Values estimated by a neural network for known or invented materials (not calculations):

ML-r2SCAN meta-GGA gives ordered TiSn1.5Si0.5 (C2221) a reflectance (450 nm) of 51.8 %.
ML-r2SCAN meta-GGA gives Ca3CoGa3Si2 (P-62m) a colour CIELAB (L*) of 79.0.
ML-r2SCAN meta-GGA predicts that Ba4Cu (I4/m) has a states at the Fermi level of 0.91 per eV per atom.
ML-r2SCAN meta-GGA gives Lu3La5O12 (P1) a largest harvesting figure of 0.11 GPa.
ML-r2SCAN meta-GGA predicts that Bi2In5NiSc3Sn2 (R-3m) has a resistivity times mean free path along best axis of 18.0 ×10⁻¹⁶ Ω m².
ML-r2SCAN meta-GGA predicts that AgInMgPt (F-43m) has a plasmonic quality −ε1/ε2 at 633 nm of 2.03.
ML-r²SCAN+U and HSE06 predicts that Co2F7Na3 (C2) has a largest longitudinal g of 22 mV m/N.
ML-r²SCAN with spin–orbit coupling gives CoClF2 (R-3m) a valence spin splitting coefficient α of 0.0000 eV Å.
ML-r²SCAN+rVV10 gives GeMnS4 (C2/m) (300 K) a lattice thermal conductivity of 17.5 W/(m K).
ML-r2SCAN meta-GGA gives ordered Zr0.5Ti0.5Cu2Ir2 (Pmmn) a resistivity times mean free path along worst axis of 21.8 ×10⁻¹⁶ Ω m².
ML-r²SCAN+U predicts that In2Ni2O5 (P4/mmm) has a formation energy with spin-orbit coupling of -1.29 eV/atom.
ML-r2SCAN meta-GGA gives GdNaO2 (001) (I41/amd) a filled surface states above valence top of 0.486 eV.